Estimates, from a fitted model

# ML-estimated band gap E_g [eV]; ML-estimated Debye θ [kelvins]; ML-estimated enthalpy of formation ΔH_f [eV/atom]; ML-estimated bulk modulus [GPa]; ML-estimated mean atomic volume [Å³]
MnNbSe3 | 0.9, 220, -0.9, 54, 21.0
Ba6Pr2Ge3O15 | 4.8, 340, -3.0, 89, 16.82
LaMnTeO | 1.5, 240, -2.1, 61, 22.0
Ag2HgGeTe4 [I-42m, no. 121] | 0.37, 150, -0.11, 43.4, 30.8
Na7Pt2O6 | 1.4, 320, -1.4, 51, 14.06
Ba2InSbO6 | 3.1, 480, -2.5, 161, 14.06
SrLaCuTe3 | 1.5, 180, -1.4, 38.4, 31.0
Au2MnGe3S8 | 2.0, 200, -0.45, 30.8, 22.3
BiTe0.8O0.2Cl | 0.8, 140, -0.70, 30.8, 29.3
Na2MgS2O8 | 7.6, 480, -2.1, 50, 12.05
Mn(NCO)2 | 4.6, 340, -0.76, 47.5, 13.02
Cd2P2.4As0.6I | 1.7, 210, -0.32, 47.1, 24.5
Rb3In0.87Bi1.13Cl9 | 3.2, 160, -1.7, 17.7, 31.2
Rb2Ca3In14Ni3Se28 | 1.4, 180, -0.8, 32.8, 27.2
CuCS0.8O0.2NI0.01 | 3.7, 240, 0.08, 31.6, 16.75
ZnAl2Se3S | 3.6, 300, -1.1, 49.3, 23.0
Ni2NCl | 1.7, 320, -0.34, 72, 13.45
Ni5Te4Cl1.98Br0.02O12 | 3.2, 310, -1.2, 53, 15.01
ordered Zn0.5Cd1.5SeCl2 | 2.8, 180, -1.1, 33.5, 25.5
Li1.8Na0.2CuP2O7 | 3.2, 450, -2.3, 49.0, 11.80
La0.71Y0.29H3 [Fm-3m, no. 225] | 2.1, 420, -0.61, 70, 10.93
Ga1.65Cu0.1S2.9 | 2.6, 300, -0.9, 43.8, 21.8
Yb2YVO7 | 3.5, 430, -3.5, 139, 13.06
K2Sr0.5Ba0.5P2S6 | 3.9, 220, -1.2, 21.6, 26.5
Ba3Ge2Rb4S11Ti | 2.6, 210, -1.6, 25.4, 28.8
Er0.96Nd0.04AgS2 | 2.4, 230, -1.5, 66, 22.0
TiRuIrGa0.8Al0.2 | 0.22, 430, -0.8, 253, 14.02
Yb0.15Y0.85SF | 2.5, 370, -3.3, 94, 17.72
Sn0.06Ti0.94Se2 | 0.06, 230, -1.2, 37.8, 22.0
KTaTeSe6 | 1.4, 150, -0.62, 19.6, 28.4
Ca2HoO6Re | 0.9, 460, -3.0, 152, 12.79
Cu2Zn0.75Cd0.25SnS4 | 1.5, 300, -0.58, 70, 20.3